Estimated by a model fitted to DFT

film of Ta(110) on ZrC(110) (rock salt structure) by surrogate r²SCAN+rVV10 (remark: this method has passed no lab check, and failed one on pairs that react) → work of separation 4.9 J/m²
film of γ′-Cu3Al(001) on aragonite-type LaBO3(101) by surrogate r²SCAN+rVV10 (remark: this method failed a lab check: work of separation) → work of separation 0.8 J/m²
I41md TaAs(103) on Pnma Ca2Sn(001) by surrogate r²SCAN+rVV10 (remark: this method failed a lab check: work of separation) → work of separation 1.6 J/m²
film of bcc Na(100) on β-NaN3(01-12) by surrogate r²SCAN+rVV10 (remark: this method failed a lab check: work of separation) → work of separation 0.4 J/m²
film of orthorhombic FeB(210) on hexagonal Hf3Al3C5(0001) by surrogate r²SCAN+rVV10 → work of separation 2.9 J/m²
film of β′-NbRu(101) on pyrochlore La2Zr2O7(110) by surrogate r²SCAN+rVV10 (remark: this method failed a lab check: work of separation) → work of separation 1.4 J/m²
film of orthorhombic HfTe5(010) on tetragonal TiAl(001) by surrogate r²SCAN+rVV10 → work of separation 2.4 J/m²
P63/m Nb3S4(11-20) on Pmmn TaNi3(001) by surrogate r²SCAN+rVV10 → work of separation 2 J/m²
film of cubic FeNi3(111) on tetragonal Sn(100) by surrogate r²SCAN+rVV10 → work of separation 2.8 J/m²
film of monoclinic Ni3Sn4(100) on cubic AuZn(111) by surrogate r²SCAN+rVV10 → work of separation 2.5 J/m²
film of tetragonal Zr5Te4(100) on bcc Mo(111) by surrogate r²SCAN+rVV10 → work of separation 2.4 J/m²
P-3m1 Ta2C(01-11) on I-42m Cu2CdGeTe4(110) by surrogate r²SCAN+rVV10 (remark: this method failed a lab check: work of separation) → work of separation 2 J/m²
film of hexagonal Pd2Si(0001) on GaSe(0001) (P6_3/mmc) by surrogate r²SCAN+rVV10 (remark: this method failed a lab check: work of separation) → work of separation 0.9 J/m²
film of orthorhombic Pd3B(001) on stannite Cu2CdGeTe4(110) by surrogate r²SCAN+rVV10 (remark: this method failed a lab check: work of separation) → work of separation 1.5 J/m²
film of cubic HfRu(100) on fluorite-type NiSi2(110) by surrogate r²SCAN+rVV10 → work of separation 4.3 J/m²
P63/mmc Lu(10-11) on I4/mcm TiSb2(112) by surrogate r²SCAN+rVV10 → work of separation 2.6 J/m²
film of tetragonal InGaAs2(100) [zincblende (110)] on orthorhombic Sc2S3(001) by surrogate r²SCAN+rVV10 → work of separation 0.5 J/m²
Sc(0001) on Ga2O3(100) (β-gallia structure) by surrogate r²SCAN+rVV10 (remark: this method failed a lab check: a work of adhesion's change between two substrates) → work of separation 2.4 J/m²
I4/mcm Ta2Si(112) on I4/mcm KInTe2(100) by surrogate r²SCAN+rVV10 (remark: this method failed a lab check: work of separation) → work of separation 1.6 J/m²
P6/mmm YSi2(10-11) on Fm-3m ErAs(100) by surrogate r²SCAN+rVV10 → work of separation 1.1 J/m²
film of 1T'-MoTe2(001) on hexagonal TaS2(0001) by surrogate r²SCAN+rVV10 → work of separation 0.4 J/m²
film of orthorhombic PtO2(010) on rhombohedral GaBO3(10-11) by surrogate r²SCAN+rVV10 → work of separation 1.1 J/m²
film of bcc W(110) on rhombohedral Sr2NBr(0001) by surrogate r²SCAN+rVV10 (remark: this method failed a lab check: work of separation) → work of separation 0.5 J/m²
film of cubic ThN(100) on cubic CoSi(110) by surrogate r²SCAN+rVV10 → work of separation 2.3 J/m²
film of cubic ZrMo2(110) on cubic LaMg2(110) by surrogate r²SCAN+rVV10 → work of separation 2.8 J/m²
film of trigonal GaPO4(0001) on orthorhombic CaBr2(110) by surrogate r²SCAN+rVV10 → work of separation 0.7 J/m²
film of rutile RuO2(110) on trigonal HfS2(0001) by surrogate r²SCAN+rVV10 (remark: this method failed a lab check: work of separation) → work of separation 0.4 J/m²
Pm-3m RbAu(100) on Fm-3m CsF(100) by surrogate r²SCAN+rVV10 → work of separation 0.3 J/m²
P43212 Y2Ge2O7(100) on P63mc CuI(10-10) by surrogate r²SCAN+rVV10 → work of separation 0.6 J/m²
R-3m SmSI(0001) on Immm Sr2PdO3(001) by surrogate r²SCAN+rVV10 → work of separation 0.4 J/m²
film of cubic Na2S(111) on cubic CuBr(110) by surrogate r²SCAN+rVV10 → work of separation 0.3 J/m²
film of TaN(10-10) (P-6m2) on cubic ScPtSb(110) by surrogate r²SCAN+rVV10 (remark: this method failed a lab check: work of separation) → work of separation 1.4 J/m²